{"compound": "Mg4AlSnAu18", "space_group": "R-3m, #166", "method": "ML-r²SCAN", "interband contribution to ε2 at 0.5 eV": 117}
{"compound": "V8Cr2Ge", "space_group": "C2/m, #12", "method": "ML-r²SCAN", "interband contribution to ε2 at 0.5 eV": 99}
{"compound": "AuCu3N2", "space_group": "P63/mmc, #194", "method": "ML-r²SCAN", "interband contribution to ε2 at 0.5 eV": 17}
{"compound": "YCo3Si", "space_group": "P4mm, #99", "method": "ML-r²SCAN", "interband contribution to ε2 at 0.5 eV": 60}
{"compound": "Au3In2Hf", "space_group": "Cmcm, #63", "method": "ML-r²SCAN", "interband contribution to ε2 at 0.5 eV": 83}
{"compound": "Y2Cu3Ga4Ge", "space_group": "P-4m2", "method": "ML-r²SCAN", "interband contribution to ε2 at 0.5 eV": 66}
{"compound": "Mg2Ni12P7", "space_group": "P-6", "method": "ML-r²SCAN", "interband contribution to ε2 at 0.5 eV": 87}
{"compound": "ScIn4Sn5", "space_group": "P4/mmm, #123", "method": "ML-r²SCAN", "interband contribution to ε2 at 0.5 eV": 168}
{"compound": "GaFeB6Pt10", "space_group": "Cm, #8", "method": "ML-r²SCAN", "interband contribution to ε2 at 0.5 eV": 58}
{"compound": "AlGaGe2Pd4", "space_group": "P-1, #2", "method": "ML-r²SCAN", "interband contribution to ε2 at 0.5 eV": 40}
{"compound": "CaScTe4Al2", "space_group": "R-3m, #166", "method": "ML-r²SCAN", "interband contribution to ε2 at 0.5 eV": 4.4}
{"compound": "YPtC", "space_group": "Pmmn", "method": "ML-r²SCAN", "interband contribution to ε2 at 0.5 eV": 19}
{"compound": "Cu2CoCd", "space_group": "P4/mmm, #123", "method": "ML-r²SCAN", "interband contribution to ε2 at 0.5 eV": 58}
{"compound": "Ca2Zn3Si", "space_group": "P63/mmc, #194", "method": "ML-r²SCAN", "interband contribution to ε2 at 0.5 eV": 36}
{"compound": "RhPd3Sb8", "space_group": "R-3", "method": "ML-r²SCAN", "interband contribution to ε2 at 0.5 eV": 29}
{"compound": "Cr8GaAs2", "space_group": "C2/m, #12", "method": "ML-r²SCAN", "interband contribution to ε2 at 0.5 eV": 37}
{"compound": "Y6In6NiSn3Au", "space_group": "C2/m", "method": "ML-r²SCAN", "interband contribution to ε2 at 0.5 eV": 49}
{"compound": "Sc2BaZrO", "space_group": "P4/mmm", "method": "ML-r²SCAN+rVV10", "interband contribution to ε2 at 0.5 eV": 40}
{"compound": "Ca4SnAs7Pd7Pt", "space_group": "P-4m2, #115", "method": "ML-r²SCAN", "interband contribution to ε2 at 0.5 eV": 80}
{"compound": "Hf3Al3In3Co4Pt2", "space_group": "P4/mmm, #123", "method": "ML-r²SCAN", "interband contribution to ε2 at 0.5 eV": 34}
{"compound": "FeNi6Ga", "space_group": "P4/mmm, #123", "method": "ML-r²SCAN", "interband contribution to ε2 at 0.5 eV": 39}
{"compound": "Ti3Fe2PtRh6", "space_group": "Cmcm, #63", "method": "ML-r²SCAN", "interband contribution to ε2 at 0.5 eV": 41}
{"compound": "Ba2Ni2Sc3Ga", "space_group": "Cm", "method": "ML-r²SCAN", "interband contribution to ε2 at 0.5 eV": 57}
{"compound": "Ca3Mn2In9", "space_group": "Immm", "method": "ML-r²SCAN", "interband contribution to ε2 at 0.5 eV": 62}
{"compound": "CaMn4Pd", "space_group": "F-43m, #216", "method": "ML-r²SCAN", "interband contribution to ε2 at 0.5 eV": 52}
{"compound": "Sc2SeAu4Al", "space_group": "R-3m", "method": "ML-r²SCAN", "interband contribution to ε2 at 0.5 eV": 67}
{"compound": "Si2PdZn5", "space_group": "Cmcm", "method": "ML-r²SCAN", "interband contribution to ε2 at 0.5 eV": 65}
{"compound": "CaGa4Ni2Ag10As", "space_group": "I41/amd", "method": "ML-r²SCAN+rVV10", "interband contribution to ε2 at 0.5 eV": 98}
{"compound": "Ti5CrCu4", "space_group": "P4/mmm, #123", "method": "ML-r²SCAN", "interband contribution to ε2 at 0.5 eV": 69}
{"compound": "BaScZn2", "space_group": "P4/mmm, #123", "method": "ML-r²SCAN", "interband contribution to ε2 at 0.5 eV": 47}
{"compound": "Cd3HfZn4", "space_group": "I4/mmm, #139", "method": "ML-r²SCAN", "interband contribution to ε2 at 0.5 eV": 48}
{"compound": "ZnIn19", "space_group": "P4/mmm, #123", "method": "ML-r²SCAN", "interband contribution to ε2 at 0.5 eV": 111}